Properties predicted by machine learning for known or invented materials

1. Ta2AlC contact on Ge(110): ML-r2SCAN interface energy 0.66 J m-2
2. V2AlC on GaAs(110): ML-r2SCAN interface energy 0.75 J m-2
3. Cd contact on AlP(001): ML-r2SCAN interface energy 0.81 J m-2
4. AuSb2 contact on Ga2AsSb(110): ML-r2SCAN interface energy 0.55 J m-2
5. Y contact on AlGaN2(0001): ML-r2SCAN interface energy -2.02 J m-2
6. MgY contact on AlN(10-10): ML-r2SCAN interface energy 1.04 J m-2
7. RhSn contact on ZnO(000-1): ML-r2SCAN interface energy 1.28 J m-2
8. MoNi4 contact on InP(100): ML-r2SCAN interface energy -0.01 J m-2
9. IrTe2 on InGaAs2(001): ML-r2SCAN interface energy 0.68 J m-2
10. ZrGa2 contact on Si(100), with Y segregation: ML-r2SCAN interface energy 0.61 J m-2
11. RuSb contact on BAs(110): ML-r2SCAN interface energy 1.07 J m-2
12. Ir on ZnTe(001): ML-r2SCAN interface energy 1.52 J m-2
13. Zn contact on AlGaN2(000-1): ML-r2SCAN interface energy 1.44 J m-2
14. CaPb3 contact on AlAs(110): ML-r2SCAN interface energy 0.28 J m-2
15. ScSe contact on AlGaAs2(001): ML-r2SCAN interface energy 0.07 J m-2
16. TiSi2 contact on O-terminated diamond(111): ML-r2SCAN interface energy -5.03 J m-2
17. NbPd3 contact on Cd2SeTe(110): ML-r2SCAN interface energy 0.71 J m-2
18. Cu3Se2 contact on CdSe(10-10): ML-r2SCAN interface energy 0.38 J m-2
19. YSe contact on Si(111), with Ba segregation: ML-r2SCAN interface energy 0.11 J m-2
20. ZrGe2 on Cd2SeTe(110): ML-r2SCAN interface energy 0.27 J m-2
21. Pt3Ga on ZnO(0001): ML-r2SCAN interface energy 1.03 J m-2
22. WB contact on diamond(110): ML-r2SCAN interface energy 4.46 J m-2
23. V3Pt contact on AlGaSb2(001): ML-r2SCAN interface energy 0.96 J m-2
24. ScRu contact on Si(110): ML-r2SCAN interface energy -0.78 J m-2
25. ZrIr2 contact on AlGaAs2(110): ML-r2SCAN interface energy 0.76 J m-2
26. Pd5In3 contact on Si(110), with O segregation: ML-r2SCAN interface energy -0.63 J m-2
27. ScB2 on ZnSe(110): ML-r2SCAN interface energy 0.58 J m-2
28. TiAl contact on 4H-SiC(000-1): ML-r2SCAN interface energy 0.72 J m-2
29. Ta3Sn contact on N-terminated diamond(100): ML-r2SCAN interface energy 2.45 J m-2
30. Mg2Y contact on InGaAs2(001): ML-r2SCAN interface energy -1.39 J m-2
31. PdBi2 contact on AlAs(001): ML-r2SCAN interface energy 0.80 J m-2
32. TaAl3 contact on c-BN(110): ML-r2SCAN interface energy 3.51 J m-2